Estimated by a model fitted to DFT

ML-predicted r2SCAN+rVV10 run on Fm-3m Ag(111) on P63mc CdSe(0001)B (remark: this method failed a lab check: work of separation) finished: work of separation (WoS) = 0.98 J/m^2
ML-predicted r2SCAN+rVV10 run on Ti2AlC(0001)/SrRuO3(010) finished: work of separation (WoS) = 5.73 J/m^2
ML-predicted r2SCAN+rVV10 run on TaIr3(111)/Si2N2O(100) (remark: this method failed a lab check: work of separation) finished: work of separation (WoS) = 3.25 J/m^2
ML-predicted r2SCAN+rVV10 run on cubic CuI(110)/CuScS2(11-20) finished: work of separation (WoS) = 0.49 J/m^2
ML-predicted r2SCAN+rVV10 run on RuAl(100)/V8N(100) finished: work of separation (WoS) = 7.03 J/m^2
ML-predicted r2SCAN+rVV10 run on In(101) on Mo5Si3(101) (W5Si3 structure) (remark: this method has passed no lab check, and failed one on pairs that react) finished: interfacial cleavage energy = 2.32 J/m^2
ML-predicted r2SCAN+rVV10 run on Al(110)/TiO2(112) [I4_1/amd] (remark: this method failed a lab check: work of separation) finished: work of separation (WoS) = 1.31 J/m^2
ML-predicted r2SCAN+rVV10 run on Ti5Te4(100)/AgScSe2(10-10) (remark: this method failed a lab check: work of separation) finished: work of separation (WoS) = 0.84 J/m^2